Cmcm NiB(111) on I4/mmm Ba2HfS4(001) by ML-r²SCAN+rVV10 -> shortest nearest-neighbor distance across the interface 2.04 Å
tetragonal HfH$_{2}$(112)/orthorhombic RuSb$_{2}$(101) junction by ML-r²SCAN+rVV10 -> shortest nearest-neighbor distance across the interface 2.31 Å
cubic Y$_{3}$Al$_{5}$O$_{12}$(110)/rhombohedral RbLaSe$_{2}$(0001) junction by ML-r²SCAN+rVV10 -> shortest nearest-neighbor distance across the interface 2.43 Å
tetragonal TaO$_{2}$(100)/orthorhombic AgCuS(010) junction by ML-r²SCAN+rVV10 -> shortest nearest-neighbor distance across the interface 2.21 Å
P4/nmm LaOCl(001) on P-3m1 CaMg2Sb2(0001) by ML-r²SCAN+rVV10 -> shortest nearest-neighbor distance across the interface 2.55 Å
Pm-3m Sr3BiN(100) on Fm-3m NaCl(100) by ML-r²SCAN+rVV10 -> shortest nearest-neighbor distance across the interface 2.35 Å
P4/mmm NbIr(101) on Fm-3m BaO(100) by ML-r²SCAN+rVV10 -> shortest nearest-neighbor distance across the interface 2.00 Å
tetragonal BaHfN$_{2}$(001)/orthorhombic Bi$_{2}$MoO$_{6}$(100) junction by ML-r²SCAN+rVV10 -> shortest nearest-neighbor distance across the interface 2.15 Å